Within ML-DFT-r2SCAN, BaInGaAs2 (barium indium gallium arsenide) (space group Cm) is found to have a K0 of 45.9 GPa.

Tc2Ba3Pb2SrO12 (space group I4_1/acd) was studied in ML-r2SCAN+U, where its K0 equals 113 GPa.

CrY7O16 (chromium yttrium oxide) (space group P1) was studied in ML-DFT-r2SCAN, where its K0 equals 143 GPa.

Within ML-r2SCAN+rVV10, Ta3Ru8Al3Sn2 intermetallic (space group P4/mmm) is found to have a K0 of 247 GPa.

Within ML-DFT-r2SCAN, Ca5Ga8CoAu intermetallic (space group P-62m) is found to have a K0 of 61 GPa.

Within ML-DFT-r2SCAN, AlBa2SbTe5 (space group Pnma) is found to have a K0 of 22.8 GPa.

ZnCa2Na2SbN2 (space group P6_3mc) was studied in ML-DFT-r2SCAN, where its K0 equals 47.6 GPa.

CdSrS (cadmium strontium sulfide) (space group P2_1/m) was studied in ML-r2SCAN+rVV10, where its K0 equals 39.9 GPa.